Estimates, from a fitted model

ML-estimated thermal conductivity k [W m⁻¹ K⁻¹]
K3NbO4 1.7
Cd$_2$Ge$_{0.9}$Si$_{0.1}$ 4.0
Ge$_{0.91}$Sn$_{0.09}$ 7.0
NaTlI$_2$ 0.37
BaWO3 43
Ba0.91Mg0.09SiO3 1.9
MnSi$_2$ 10
scheelite-type EuMoO$_4$ 3.9
CuCr$_{1.9}$Sn$_{0.1}$S$_4$ 2.2
BeSnAs2 11
Mg$_2$Fe$_{1.27}$Co$_{0.73}$B$_2$ 12
V4Sb3 3.7
Ni$_3$K$_2$Te$_2$ 5.9
MnNi$_2$S$_4$ 4.1
Rb$_{0.1}$Tl$_{0.9}$Ag$_9$Te$_5$ 0.20
La$_3$In$_5$S$_{12}$ 1.2
ScSbSe$_3$ [Pnma, no. 62] 1.3
Li$_{0.7}$Ag$_{0.3}$InSe$_2$ 1.6
Sr$_2$ZnTe$_3$ 1.0
SmRh$_4$Sb$_{12}$ 3.1
NaSi$_2$P$_3$ 8
HfAsCo 6.3
MnCo0.6Fe0.4Ge 6.4
Na2TiCr2Sn2S8 0.8
SrGe$_2$P$_2$ 3.7
Ba3Al2C4 [P21/c] 2.3
Rb$_2$LaSi$_2$HO$_7$ 1.1
SiAuClO$_3$ 4.1
Na$_3$HgCl$_4$ 1.3
Br$_2$O$_5$ 2.2
HfTi$_{0.25}$Co$_{0.75}$Sb [F-43m, no. 216] 11
Gd$_2$Rh$_2$O$_7$ 4.5